Estimates from a network trained on simulations for real and hypothetical materials

When ZnGaF5 [I4/m] is calculated with ML-r²SCAN, the conduction-band effective mass is 0.48 m_0.
When magnesium silicon nitride [Pmc2_1, #26] is calculated with ML-r²SCAN, the conduction-band effective mass is 0.35 m_0.
When osmium sesquisilicide [Pcca, #54] is calculated with ML-r²SCAN, the conduction-band effective mass is 0.88 m_0.
We ran ML-r2SCAN+rVV10 on K2Mg5SnO8 [R-3m] and found that its conduction-band effective mass is 0.45 m_0.
When AlMoO4F [P4/nmm] is calculated with ML-r2SCAN+U, the conduction-band effective mass is 2.10 m_0.
When Mg2ScMoO6 [P1, #1] is calculated with ML-r2SCAN+U, the conduction-band effective mass is 3.9 m_0.
We ran ML-r2SCAN+U on Rb3U2O5F2 [P4/n] and found that its conduction-band effective mass is 8.0 m_0.
We ran ML-r²SCAN on K3EuB6H24 [Fm-3c, #226] and found that its conduction-band effective mass is 21.3 m_0.